Machine-learning estimates, not calculations

crystal  functional  remark  result
HfN(100) on a LiTl(110) substrate  ML-predicted r2SCAN+rVV10  -  work of interfacial separation 1.33 J/m2
Al(001) on an Al-terminated Ti$_2$AlN(0001) substrate  ML-predicted r2SCAN+rVV10  this method has passed no lab check, and failed one on pairs that react  work of separation (WoS) 2.26 J/m2
Lu(0001) on a Co$_2$Si(101) substrate  ML-predicted r2SCAN+rVV10  -  work of interfacial separation 4.3 J/m2
R-3m LaCuO2(01-12) on I4/mmm Pr2O2Te(101)  ML-predicted r2SCAN+rVV10  -  work of interfacial separation 0.88 J/m2
ZrSi$_2$(001) on a HfB$_2$(10-11) substrate  ML-predicted r2SCAN+rVV10  -  work of interfacial separation 3.12 J/m2
Ti$_5$Se$_4$(110) on a ZrH$_2$(101) substrate  ML-predicted r2SCAN+rVV10  -  work of interfacial separation 1.23 J/m2
Y$_2$C$_3$(100) on an OsP$_2$(101) substrate  ML-predicted r2SCAN+rVV10  this method failed a lab check: work of separation  work of interfacial separation 2.64 J/m2
Im-3m Mo(100) on P-4m2 CdZnTe2(001) [zincblende (100)]  ML-predicted r2SCAN+rVV10  this method failed a lab check: work of separation  work of interfacial separation 2.32 J/m2